| formula | space group | system | method | result |
|---|---|---|---|---|
| CuNd2Te4 | P21 | - | ML-PBEsol, from the Fermi surface | average plasma frequency 3.1 eV |
| Co2Al4ScGe5N13 | Ama2 | (100) face | ML-DFT (r2SCAN) | ionization energy 4.8 eV |